Compound & Space group & System & Functional & Remark & Result \\
\hline
SrSn2N2 & P-3m1 & antimony-on-tin substitution (Sb(Sn)) & ML-hybrid DFT (HSE06) & further charges may be stable & (0/+) CTL above the VBM 1.30 eV \\
Mg(0001)/Hf-terminated SrHfO3(101) & - & - & ML-r2SCAN+rVV10 with HSE06 band edges & - & barrier height ΦBn 1.57 eV \\